Machine-learning estimates, not calculations

fcc Cu(110)/hexagonal Zn(101̄0) interface
functional: ML-r2SCAN+rVV10
separation work: 2.86 J m⁻²

rock-salt KH(110)/tetragonal ZnGeP₂(101) interface
functional: ML-r2SCAN+rVV10
separation work: 1.13 J m⁻²